Task: estimate the ML-r2SCAN+U result for a neutral Ni vacancy in NiFe2O4 (space group Pma2) (Ni-rich).
Answer: defect formation energy 3.6 eV